{"compound": "Ag", "space_group": "No. 194", "system": "isolated Ge solute atom", "method": "ML-r2SCAN", "heat of solution from its element [eV]": 0.4}
{"compound": "Fr2AuRuH6", "space_group": "No. 164", "method": "ML-HSE06", "predicted band gap [eV]": 1.9}